A fitted model's guesses for real and hypothetical materials (not calculations):

With ML-r²SCAN+rVV10, we obtain for a face-centered cubic Al(111)/trigonal BaSb2O6(10-11) stack (remark: this method failed a lab check) an interface separation energy of 1.89 J m⁻². With ML-r²SCAN+rVV10, we obtain for an α-GaF3(10-14)/tetragonal BaTiO3(100) stack (remark: this method failed a lab check) an interface separation energy of 1.25 J m⁻². With ML-r²SCAN+rVV10, we obtain for a hexagonal AlN(10-10)/hexagonal Pt2Ge(10-10) stack (remark: this method failed a lab check) an interface separation energy of 2.56 J m⁻². With ML-r²SCAN+rVV10, we obtain for a face-centered cubic Pd(100)/monoclinic ZrS3(001) stack (remark: this method failed a lab check) an interface separation energy of 1.83 J m⁻².